1. a-Ge28Sb11Te61: ML-r2SCAN+D3 (remark: a learned potential made the glass) energy of formation (E_form) 0.0 eV per atom
2. a-Si0.58Al0.21La0.21OxNy (N/(N+O) = 0.1): ML-r2SCAN meta-GGA (remark: a learned potential made the glass) energy of formation (E_form) -2.9 eV per atom
3. a-Al0.87Si0.13O1.565: ML-r2SCAN meta-GGA (remark: a learned potential made the glass) energy of formation (E_form) -3.1 eV per atom
4. a-Si0.52Sc0.31Y0.11Ta0.06O1.82: ML-r2SCAN meta-GGA (remark: a learned potential made the glass) energy of formation (E_form) -3.2 eV per atom
5. a-Si0.72Mg0.15Y0.13OxNy (N/(N+O) = 0.05): ML-r2SCAN meta-GGA (remark: a learned potential made the glass) energy of formation (E_form) -2.9 eV per atom
6. a-As41S59: ML-r2SCAN+D3 (remark: a learned potential made the glass) energy of formation (E_form) -0.1 eV per atom
7. a-La0.47Al0.26Ta0.23Si0.04O1.75: ML-r2SCAN meta-GGA (remark: a learned potential made the glass) energy of formation (E_form) -3.4 eV per atom
8. a-Si0.51La0.35Y0.14O1.755: ML-r2SCAN meta-GGA (remark: a learned potential made the glass) energy of formation (E_form) -3.4 eV per atom